Task: estimate the ML-HSE06 result for OsRu2Ti3P3 in Pnma, orthorhombic.
Answer: estimated band gap in the presence of spin-orbit coupling 0.03 eV